| Formula | Symmetry | Functional | Mean electron mass [m_e] |
|---|---|---|---|
| K5Sc3F14 | P4/mnc | ML-DFT-r2SCAN | 8 |
| orthorhombic MnInZrF7 (manganese indium zirconium fluoride) | Cmcm | ML-r2SCAN+U | 1.4 |
| triclinic CuZn2WO6 (copper zinc tungsten oxide) | P1 | ML-DFT-r2SCAN | 6 |
| LiTaO(SeO3)2 | Cmcm | ML-r2SCAN+rVV10 | 1.4 |
| orthorhombic VAg3Se2S2 | Cmm2 | ML-r2SCAN+rVV10 | 5 |
| BaHfSnO5 | Fmmm | ML-DFT-r2SCAN | 0.4 |
| Ba14Sn3As12 | R3 | ML-r2SCAN+rVV10 | 4 |
| orthorhombic NaCd2Cl5 (sodium cadmium chloride) | Cmcm | ML-r2SCAN+rVV10 | 0.4 |
| NaCuCrCl6 | C2 | ML-r2SCAN+rVV10 | 13 |
| rhombohedral K24Rb4H3Au2I12Br11 | R-3m | ML-r2SCAN+rVV10 | 1.1 |
| orthorhombic MgCdPtO4 (magnesium cadmium platinum oxide) | Imma | ML-DFT-r2SCAN | 0.5 |
| monoclinic Al2TeSe4 | P21 | ML-r2SCAN+rVV10 | 0.8 |